Properties predicted by machine learning

ML-r2SCAN meta-GGA run on Al₂VGa [Fm3̄m], neutral vanadium vacancy, V-rich finished: formation energy = 0.96 eV
ML-r2SCAN meta-GGA run on RbLiCuAs [Pmmn], neutral Cu vacancy, Cu-rich finished: formation energy = 0.81 eV
ML-r²SCAN+rVV10 run on BaPt2TiBi [P21/m], neutral Ti vacancy, Ti-rich finished: formation energy = 2.22 eV
ML-r2SCAN meta-GGA run on ErPd₂Ge [Pnma], neutral Er vacancy, Er-rich finished: formation energy = 3.72 eV
ML-r2SCAN meta-GGA run on Sc₄ZrN₅ [Immm], neutral N vacancy, N-rich finished: formation energy = 4.19 eV
ML-r²SCAN+rVV10 run on ordered Al₀.₂₅In₀.₃₇₅Ga₀.₃₇₅Sb [P3], neutral Sb vacancy, Sb-rich finished: formation energy = 2.72 eV
ML-r2SCAN meta-GGA run on Pt₂ZrAl [P6₃/mmc], neutral Al vacancy, Al-rich finished: formation energy = 3.41 eV
ML-r2SCAN meta-GGA run on Hf₈Ti₄Fe₂SnW₄ [Im3̄], neutral Sn vacancy, Sn-rich finished: formation energy = 3.74 eV
ML-r2SCAN meta-GGA run on Sc₂GeSb₂IrO₁₁ [Cmc2₁], neutral O vacancy, O-rich finished: formation energy = 2.92 eV
ML-r2SCAN meta-GGA run on La₄SiO₂ [R3̄m], neutral O vacancy, O-rich finished: formation energy = 6.41 eV
ML-r2SCAN meta-GGA run on Mg₆InGe₂Au [P2₁/m], neutral Au vacancy, Au-rich finished: formation energy = 2.06 eV
ML-r2SCAN meta-GGA run on CaPt2Ga2 [P21/c], neutral Ca vacancy, Ca-rich finished: formation energy = 3.49 eV